These notes report only estimates from a machine-learned model of what the named methods would give, not calculations or measurements. Some random noise has been added.

This section concerns the Cu(111)-on-ZnTiO3(0001) (ilmenite structure) interface carrying Zr at 0.23 monolayer coverage (remark: not checked against measurements), whose relaxed separation work in ML-r2SCAN is 2.74 J/m2.
The table lists the ML-r2SCAN+rVV10 film-substrate work of separation (including relaxation, with the impurity remaining on the surface where it is more stable) for the Sn(100)/matlockite-type LaOBr(001) stack with Zr at 3/4 monolayer coverage between the layers (remark: this method failed a lab check: a work of adhesion's change between two substrates) as 0.8 J/m².
Result for rhombohedral LaAlO3 with a single O vacancy sitting right next to the S_O substitutional defect (remark: all defects neutral), ML-HSE06 level, pair binding energy: about 0.64 eV.
According to ML-r2SCAN, the dopant segregation energy (best interface site relative to the semiconductor interior, negative if the interface is preferred) for the Mn_i defect at the buried interface of Be5Au-covered Si(001) (remark: an idealized interface) equals -2.2 eV.
Turning to a single vanadium interstitial in the first coordination shell of one O atom in an interstitial position in silicon, the ML-HSE06 binding energy (separated minus paired, all defects neutral) amounts to 0.8 eV.
Our ML-HSE06 estimate of the defect binding energy (pair and separate parts all uncharged, positive means bound) for a complex of one Al atom in place of a host Si atom and Y at a site normally held by Si at nearest-neighbour separation in silicon is 0.95 eV.
